Estimated by a model fitted to DFT

Compound	Functional	Remark	Work of separation [J/m²]
CdAs2(110) [I4122] on top of MnF2(110) [P42/mnm]	ML-estimated r²SCAN+rVV10	-	0.5
MoSi2(101) [I4/mmm] on top of SrMg2Bi2(0001) [P-3m1]	ML-estimated r²SCAN+rVV10	this method failed a lab check: work of separation	1.41